# Learned estimates of DFT results for real and hypothetical materials (not simulated directly)

ML-r2SCAN gives the Te–Cd antisite pair in CdTeO3 (Pbca) (charge: 0) an energy cost of swapping two nearby atoms of 2.45 eV.